Q: What does ML-r2SCAN meta-GGA give for Hf3Mg on amorphous ZrO2 (remark: a learned potential made the glass)?
A: The unrelaxed work of separation is 3.4 J/m^2.

Q: What does ML-r²SCAN with hybrid band edges give for the a-SiO$_{1.71}$N$_{0.19}$/Ge heterojunction (remark: a learned potential made the glass; this method failed a lab check)?
A: The ΔE$_c$ (insulator relative to the semiconductor) is 4.2 eV.